{"compound": "Pm-3m Rb3AuO(110) on F-43m AlAs(110)", "method": "ML-r²SCAN+rVV10 with HSE06 band edges", "band offset VBM(Rb₃AuO) − VBM(AlAs) [eV]": 1.10}
{"compound": "In₂Ru₂Sb", "space_group": "C2/c", "method": "ML-r2SCAN", "plasma energy [eV]": 2.12}